ML estimates.

| Compound | Symmetry | System | Functional | Remark | Result |
|---|---|---|---|---|---|
| monolayer ZrS2 on Ta2Se | - | - | ML-r2SCAN+rVV10 | - | work of adhesion W_adh for rigid separation 0.43 J/m2 |
| AlAs1−xPx (x = 0.375)/ZnxMg1−xS (x = 0.375) heterojunction (substrate: GaAs(001)) | - | - | ML-HSE06+SOC | this method failed a lab check | conduction-band edge of the second layer above that of the first layer 0.26 eV |
| Cu5InO4 | I222 | (010) surface | ML-r2SCAN | - | surface energy 0.68 J/m2 |
| KZnCl3 | Cmc21, No. 36 | - | ML-r2SCAN+rVV10 | - | estimated bandgap energy 4.90 eV |
| (111)-oriented TiSn surface | Cmcm, No. 63 | - | ML-r2SCAN | - | surface energy 0.79 J/m2 |
| Al0.875Ga0.125P/In0.375Al0.625P on Ge(110) | - | - | ML-HSE06+SOC | this method failed a lab check | conduction-band edge of the second layer above that of the first layer 0.19 eV |
| hexagonal Sc2O2S(0001)/tetragonal CaWO4(001) heterostructure | - | - | ML-r2SCAN+rVV10 with HSE06 band edges | - | valence-band edge of the film above that of the substrate 2.59 eV |
| RbKMgCl4 | P21/m, No. 11 | - | ML-r2SCAN+rVV10 | - | CBM effective mass 0.44 m_e |
| Te2Si2O7 | C2/m, No. 12 | - | ML-HSE06 | - | total (electronic + ionic) dielectric constant 11.3 |
| Cr2ZrS4 | C2/m, No. 12 | - | ML-HSE06 | - | estimated bandgap energy 0.00 eV |
| H32Pb17C12O14 | P-1 | - | ML-r2SCAN+rVV10 | - | heat of formation -0.52 eV per atom |
| (010)-oriented V2Mo2Se11 surface | Pmn21, No. 31 | - | ML-r2SCAN | - | valence band maximum below the vacuum level 5.21 eV |
| germanium boron silicon oxide glass (Ge0.5B0.28Si0.22O1.86) | - | - | ML-r2SCAN+rVV10 | a learned potential made the glass | density 2.92 g cm⁻³ |
| (010)-oriented TiCoHo2 surface | Pmc21, No. 26 | - | ML-PBEsol | - | surface energy 1.21 J/m2 |
| amorphous Mg50Si32Hf18 oxide | - | - | ML-r2SCAN | a learned potential made the glass | static k value 9.7 |
| Cu2SbPO7 | Cm, No. 8 | - | ML-r2SCAN and HSE06 | - | total (electronic + ionic) dielectric constant 10.0 |
| Ti3WIr2O | Fd-3m, No. 227 | - | ML-PBEsol | - | estimated bandgap energy 0.00 eV |
| C16H20Sc2P2 | Pmn21 | - | ML-r2SCAN+rVV10 | - | CBM effective mass 3.5 m_e |
| Ba3Au3Zn | Imm2, No. 44 | neutral missing zinc atom, Zn-rich conditions | ML-r2SCAN | - | ΔEf 0.38 eV |
| orthorhombic TiSi(110)/orthorhombic BaZnOS(010) junction | - | - | ML-r2SCAN+rVV10 | this method failed a lab check | work of separation per unit area 0.86 J/m2 |
| Ge/InxAl1−xP (x = 0.5625) heterojunction (substrate: GaAs(001)) | - | - | ML-HSE06+SOC | this method failed a lab check | conduction-band edge of the second layer above that of the first layer 0.18 eV |
| PdGeS3 | C2/m, No. 12 | substitutional cobalt impurity at the sulfur site | ML-HSE06 | further charges may be stable | (0/-) defect level above the top of the valence band 1.49 eV |
| AlN/InxAl1−xN (x = 0.1875) heterojunction (substrate: GaN(0001)) | - | - | ML-HSE06+SOC | this method failed a lab check | conduction-band edge of the second layer above that of the first layer -1.09 eV |
| amorphous S82Sn18 oxynitride with 30% N | - | - | ML-r2SCAN with HSE06's shift | a learned potential made the glass; this method failed a lab check | estimated Tauc bandgap Eg 3.83 eV |
| amorphous SiO2/HfO2 with an oxide layer of 75% Nd and 25% Sc | - | - | ML-r2SCAN | a learned potential made the glass; this method failed a lab check; the HfO2 is largely crystalline | Vth change -0.492 V |
| amorphous As67Al19La14 oxynitride with 22% N | - | - | ML-r2SCAN | a learned potential made the glass | energy of formation per atom -2.02 eV per atom |
| Sr2Ti2O5 | P4/mmm, No. 123 | - | ML-r2SCAN+U | - | plasma energy ħω_p 1.57 eV |
| (51-1)-oriented Ni8Au2Ga surface | C2/m, No. 12 | - | ML-r2SCAN | - | surface energy 1.61 J/m2 |
| TlZn3GaO6 | R3m | - | ML-r2SCAN | - | direction-averaged phonon thermal conductivity of the isotopically pure crystal at 300 K from the Boltzmann transport equation with r2SCAN 16.6 W m-1 K-1 |
| Pt(001) on Y2Si2O7(110) (thortveitite structure) | - | - | ML-r2SCAN+rVV10 with HSE06 band edges | - | electron Schottky barrier 3.18 eV |
| InSbSe3 | Pnma, No. 62 | selenium vacancy (V_Se) diffusion, ion charge: -2, path: the easiest | ML-r2SCAN+rVV10 on a learned potential's paths | - | Em 0.81 eV |
| (-111)-oriented Cu7NaGe8 surface | P-1, No. 2 | - | ML-r2SCAN | - | E_ads of NH3 (r2SCAN) -0.74 eV |